These calculated values have been blurred a little, so none is exact.

Next is Ga on Mg's site next to a vacancy of Mg in MgO (Fm-3m), where approximate HSE06 puts the complex binding energy for neutral defects (positive = bound) at 6.02 eV.
In the case of Ti alloyed with B (T = 800 K), the free energy change per solute atom on segregation from the bulk to grain boundaries from approximate r2SCAN is about -0.10 eV.
In this work, the hole barrier from Ge into Si₀.₂₅Ge₀.₇₅ for the interface of Ge on Si0.25Ge0.75(001) (remark: the alloy is an ordered stand-in) at the approximate r2SCAN level is about 0.27 eV.
Q: What is the approximate r2SCAN E_seg (from bulk Ge) for phosphorus replacing germanium or silicon at the interface of Si₀.₅Ge₀.₅ grown on (001)-oriented germanium (1.55×10¹⁴ per cm²) (remark: the alloy is an ordered stand-in)? A: -0.25 eV.
For the interface of Al₀.₈₇₅Ga₀.₁₂₅As₀.₆₈₇₅P₀.₃₁₂₅ with In₀.₃₇₅Ga₀.₆₂₅P (substrate: GaAs(110)), the electron barrier from Al₀.₈₇₅Ga₀.₁₂₅As₀.₆₈₇₅P₀.₃₁₂₅ into In₀.₃₇₅Ga₀.₆₂₅P at the approximate HSE06 + spin-orbit coupling level of theory is about 0.03 eV.
At the approximate r2SCAN (VASP, relaxed) level, the impurity segregation energy from the bulk for the C dopant occupying Si site 1 in the film of an a-Ti₀.₅₀(Si,Ge)0.50-on-Si₀.₅Ge₀.₅ contact (coordination 1 Ti + 1 Ge + 3 Si, sample 12) is 0.0 eV.
Within the approximate HSE06 approximation, the complex binding energy for (Zr_In–V_In)[+1] formed from Zr_In[+1] + V_In[0] (positive = bound) for a pair made of a zirconium dopant on an indium site and an indium monovacancy in bixbyite In₂O₃ (Ia3̄) (remark: the host may rearrange around Zr_In–v_In(+1)) takes the value about 0.6 eV.
Modelling a pair made of a silicon dopant on a boron site and an interstitial hydrogen atom in cubic BAs with approximate HSE06, one finds that the complex binding energy for neutral defects (positive = bound) is about 1.75 eV.
System: gallium-vacancy-assisted migration of gallium-site germanium in zinc-blende GaSb (2- charge state); functional: approximate HSE06; 3D migration barrier: 1.97 eV.
In approximate HSE06, the transition level ε(+2/0) measured from the VBM associated with Mg on Zn's site next to S on O's site in wurtzite ZnO (P63mc) is about -0.2 eV.
Checked the approximate PBE0 complex binding energy for (La_Hf–Ta_Hf)[-2] formed from La_Hf[-1] + Ta_Hf[-1] (positive = bound) for a pair made of a lanthanum dopant on a hafnium site and a tantalum dopant on a hafnium site in ZrHfO₄ (Pc, an ordered alloy) and got 0.28 eV.
Note on a fluorine dopant on an oxygen site in hexagonal GeO₂: metastable transition level ε(0/-1) measured down from the CBM with approximate HSE06 is about 1.7 eV.
Turning to a MoSi₂N₄/germanium monosulfide heterobilayer (remark: this method failed a lab check: barrier for holes), the approximate r2SCAN+rVV10 with HSE06 band edges hole barrier from GeS into MoSi₂N₄ amounts to about 0.84 eV.
Within the approximate HSE06 approximation, the migration barrier in the (0 0 1) plane for interstitial germanium (Geᵢ) diffusion in hexagonal La₂O₃ (4+ charge state) (remark: The lowest form's or the saddle's largest moves, in the smaller cell and then in HSE06, add up to over 0.8 Å, so HSE06's value is less sure) takes the value about 1.8 eV.
In approximate r2SCAN+rVV10 with HSE06 band edges, the electron barrier from InGaN₂ into Si₂N₂O associated with orthorhombic disilicon dinitride oxide (110) deposited on orthorhombic InGaN₂(010) [wurtzite (10-10)] is about 3.3 eV.
Within the approximate r2SCAN approximation, the 3D migration barrier for interstitial iron (Feᵢ) diffusion in zinc-blende BN (2+ charge state) (remark: At the highest saddle the closed shell isn't the lowest electronic state) takes the value about 4.3 eV.
The short answer is that the approximate r2SCAN E(Ga site, 1st atomic layer of In₀.₅Ga₀.₅P) − E(main interface site) for Al substituting for Ga or In at the In₀.₅Ga₀.₅P/GaAs(001) interface (1.56×10¹⁴ per cm²) is about 0.01 eV.
